Properties predicted by machine learning for known or invented materials (not calculations)

| Crystal | Space group | Case | Method | Result |
|---|---|---|---|---|
| tetragonal Ag₂ZrF₆ | P4₂/mnm | 300 K | ML-r2SCAN+U | isotopically pure κ_ph 0.81 W/m·K |
| tetragonal Zn₈TeSe₂S₅ | P4̄ | - | ML-r2SCAN | ΔE_f -0.87 eV per atom |